# Neural-network predictions

Within ML-DFT (r2SCAN), a dilute solid solution of selenium in La (lanthanum) [#194] is found to have a ΔH_sol (elemental solute reference) of -2.59 eV.
A single Hf ↔ Ti site swap in HfTi₃Te [#62] (charge: 0) was studied in ML-DFT (r2SCAN), where its formation energy of a close antisite pair equals 0.39 eV.